Formula; Functional; Remark; Static dielectric constant
amorphous bismuth aluminum zirconium oxynitride (Bi0.55Al0.41Zr0.04O0.824N0.464); ML-r2SCAN; a learned potential made the glass; 20.3
a-In0.5W0.28Sn0.15Ga0.07Ox; ML-r2SCAN; a learned potential made the glass; 14.7